None of the values below was calculated or measured; each is a machine-learned estimate of what the named method would yield. Some random noise has been added.

With ML-estimated HSE06, the binding energy (energy released when two neutral defects form a neutral pair) for a complex of the Nb_Ge substitutional defect and a single W interstitial at nearest-neighbour separation in Ge is 1.7 eV.
Turning to Sb(0001) in contact with RuB2(110) (ruthenium diboride structure) across an interface containing 5.3e14 C atoms per square centimetre (remark: not checked against measurements), the ML-estimated r2SCAN work of adhesion (energy per area to part the interface into relaxed surfaces, leaving the impurity where the energy is lower) amounts to 0.8 J/m².
For the defect binding energy (pair and separate parts all uncharged, positive means bound) for anatase TiO2 containing the O vacancy and interstitial Li as nearest neighbours, the ML-estimated HSE06 value is 0.5 eV.
The value we adopt for the ML-estimated r2SCAN relaxed separation work of Ag(001) deposited over Cl at an areal density of 12.0 nm^-2 on Ta-ended Ta2B(001) (CuAl2 structure) (remark: not checked against measurements) is 0.3 J/m².
Within the ML-estimated HSE06 approximation, the neutral complex binding energy for the Bi-on-Se substitution next to H on the Se sublattice in monolayer MoSe2 takes the value 1.3 eV.
As for an overlayer of Ni(001) on fluorite-type CaF2(111) with 2.2 S atoms per square nanometre at the buried interface (remark: not checked against measurements), the interfacial work of separation (both surfaces relaxed, impurity retained by the one that binds it more strongly) with ML-estimated r2SCAN comes out at about 0.04 J/m2.
The predicted pair binding energy (energy of the isolated neutral defects minus that of the neutral pair) for Li occupying one Cd site immediately neighbouring substitutional C on the Cd site in CdTe, using ML-estimated HSE06, is about 1.38 eV.
In the ML-estimated HSE06 description of Y at a site normally held by Si next to the Br_O substitutional defect in zircon, ZrSiO4 (remark: all defects neutral), the binding energy is 6.70 eV.
For the pair binding energy (neutral charge states, negative if unbound) of a complex of the Zn_i defect and Hf on the Si sublattice at nearest-neighbour separation in 4H-SiC, ML-estimated HSE06 yields 0.57 eV.
When Li at an interstitial site at the Ge(111) face beneath a layer of CoSi (remark: an idealized interface) is treated with ML-estimated r2SCAN, the dopant segregation energy (positive if the dopant prefers the semiconductor interior to every interface site) is -0.4 eV.
Turning to Li on the Si sublattice adjacent to one Li atom in an interstitial position in SiGe (F-43m), the ML-estimated HSE06 defect-pair binding energy (all species neutral, positive for attraction) amounts to 1.9 eV.
For the minimum segregation energy (interface minus semiconductor interior, at the most favourable site) of an interface between Pd2B and Si(001) containing the O_i defect (remark: an idealized interface), ML-estimated r2SCAN yields -0.68 eV.
